These calculated values have been blurred a little, so none is exact

Compound; Symmetry; Case; Method; Remark; Result
bixbyite In2O3; -; Zr on In's site next to interstitial F; approximate HSE06; F_i can rearrange into a lower defect; charge-conserving binding energy for Zr_In(+1) + F_i(0) → Zr_In–F_i(+1) 0.42 eV
rock-salt MgO; -; Ti replacing a Mg atom beside B in place of one Mg atom; approximate HSE06; B_Mg–Ti_Mg can rearrange into a lower defect; binding energy of the neutral pair 0.58 eV
germanium; -; complex of a Ga_Ge substitution and a H interstitial; approximate HSE06; -; binding energy at E_F = the valence band's top 0.52 eV
wurtzite GaN; -; Fe substituting for Ga next to O on the N site; approximate HSE06; -; binding energy (positive if they attract) (Fe_Ga(-1) + O_N(+1) → Fe_Ga–O_N(0)) 0.62 eV
α-Al2O3; -; Ge replacing an Al atom beside C at an Al site; approximate HSE06; "C_Al–Ge_Al(-2) has rearranged away from the named sites; the host may rearrange around C_Al–Ge_Al(-2)"; binding energy of the -2 complex 1.95 eV
zinc-blende InP; -; P vacancy beside a vacancy on the In site; approximate HSE06; "v_In(0) can rearrange into a lower defect; the host may rearrange around v_In(0); v_In can rearrange into a lower defect"; energy lowering upon pairing, v_In(0) + v_P(+1) → v_In–v_P(+1) 1.99 eV
HfSiO4; I41/amd; La_Hf-La_Hf pair; approximate HSE06; -; binding energy evaluated at mid-gap -0.53 eV
zinc-blende GaAs; F-43m; nearest-neighbor pair of tin on the gallium site and gallium on the arsenic site; approximate HSE06; Ga_As–Sn_Ga(0) can rearrange into a lower defect; neutral complex dissociation energy 1.74 eV
monoclinic HfO2; -; Ti at a site normally held by Hf with substitutional Y on the Hf site as its nearest neighbour; approximate HSE06; -; association energy for Ti_Hf(0) + Y_Hf(-1) → Ti_Hf–Y_Hf(-1) 0.46 eV
4H-SiC; -; one C atom in an interstitial position next to the C_i defect; approximate HSE06; -; binding energy of the complex formed via C_i(+1) + C_i(+1) → C_i–C_i(+2) 3.33 eV
wurtzite AlN; P63mc; Si_Al-Zn_Al pair; approximate HSE06; -; stabilization energy of the pair in Si_Al(+1) + Zn_Al(-1) → Si_Al–Zn_Al(0) 0.75 eV
InGaZnO4; P2/m; W on In's site next to interstitial F, an ordered alloy; approximate HSE06; "W_In(+3) may not be converged; F_i can rearrange into a lower defect"; binding energy with the Fermi level at mid-gap 1.56 eV